These calculated values have been blurred a little, so none is exact.

Applied to a solid solution of platinum in gold at a temperature of 850 K, approximate r2SCAN gives the Gibbs energy of GB segregation as -0.16 eV.
With approximate r2SCAN, the Gibbs energy of GB segregation for a solid solution of nickel in gold at a temperature of 550 K is -0.42 eV.
Checked the approximate r2SCAN Gibbs energy of GB segregation for Li solute in hcp Co at 550 K and got -0.48 eV.
In the approximate r2SCAN description of a solid solution of chromium in tungsten at a temperature of 500 K, the Gibbs energy of GB segregation is -0.53 eV.
For a solid solution of tungsten in molybdenum at a temperature of 900 K, the Gibbs energy of GB segregation expected from approximate r2SCAN is about -0.09 eV.
Based on approximate r2SCAN, the Gibbs energy of GB segregation for a solid solution of gallium in gold at a temperature of 650 K is estimated at -0.4 eV.
Within the approximate r2SCAN approximation, the Gibbs energy of GB segregation for a solid solution of tantalum in ruthenium at a temperature of 850 K takes the value about -0.3 eV.
Entry for a solid solution of sulfur in palladium at a temperature of 700 K: approximate r2SCAN Gibbs energy of GB segregation = -1.52 eV.
Based on approximate r2SCAN, the Gibbs energy of GB segregation for a solid solution of strontium in titanium at a temperature of 850 K is estimated at about -0.4 eV.
Here the Gibbs energy of GB segregation for a solid solution of zirconium in palladium at a temperature of 850 K is given by approximate r2SCAN as -0.22 eV.
The short answer is that the approximate r2SCAN Gibbs energy of GB segregation for a solid solution of cobalt in titanium at a temperature of 500 K is about -0.7 eV.
The predicted Gibbs energy of GB segregation for Re in Pd at 450 K, using approximate r2SCAN, is about -0.5 eV.
